HfSi2 on 4H-SiC(0001) by ML-r2SCAN with HSE06 band edges (remark: this method failed a lab check) → electron barrier 1.2 eV